Estimated by a model fitted to DFT

[ML-r2SCAN+rVV10] PrCd (110) on top of Hf2Ge (112): work of separation W_sep = 2.5 J/m²
[ML-r2SCAN+rVV10] Fd-3m Pd13Te3(111) on R-3m Sb(0001): work of separation W_sep = 1.93 J/m²
[ML-r2SCAN+rVV10] interface between Mo (110) and YAlO3 (001) (orthorhombic perovskite structure) (remark: this method failed a lab check: a work of adhesion's change between two substrates): work of separation W_sep = 1.99 J/m²
[ML-r2SCAN+rVV10] Bi2Se3 (0001) on top of BaMg2Sb2 (0001): work of separation W_sep = 0.41 J/m²
[ML-r2SCAN+rVV10] Fm-3m LaMg3(111) on P3112 V6C5(0001): work of separation W_sep = 3.29 J/m²
[ML-r2SCAN+rVV10] R32 Ni3Se2(10-11) on Fm-3m SrF2(110) (remark: this method failed a lab check: work of separation): work of separation W_sep = 0.4 J/m²
[ML-r2SCAN+rVV10] LaRh (010) on top of Ti (0001): work of separation W_sep = 2.78 J/m²
[ML-r2SCAN+rVV10] Na (110) on top of SnO (001) (remark: this method failed a lab check: work of separation): work of separation W_sep = 0.35 J/m²
[ML-r2SCAN+rVV10] Sn (110) on top of Ti3Al (0001): work of separation W_sep = 2.59 J/m²
[ML-r2SCAN+rVV10] Fe (110) on top of Sr4P2O (001) (remark: this method failed a lab check: work of separation): work of separation W_sep = 1.35 J/m²
[ML-r2SCAN+rVV10] Os(0001) on ZnO(11−20) (wurtzite structure) (remark: this method failed a lab check: a work of adhesion's change between two substrates): work of separation W_sep = 1.89 J/m²
[ML-r2SCAN+rVV10] P63/mmc Tc(10-10) on Fd-3m LaNi2(100): work of separation W_sep = 3.49 J/m²
[ML-r2SCAN+rVV10] P213 FeSi(100) on Pn-3m Ag2O(100): work of separation W_sep = 3.12 J/m²
[ML-r2SCAN+rVV10] RuB2 (001) on top of LuPd (100): work of separation W_sep = 3.82 J/m²
[ML-r2SCAN+rVV10] Mo3Si (111) on top of Ti2InN (0001): work of separation W_sep = 4.43 J/m²
[ML-r2SCAN+rVV10] ScSi (111) on top of HfN (100): work of separation W_sep = 2.09 J/m²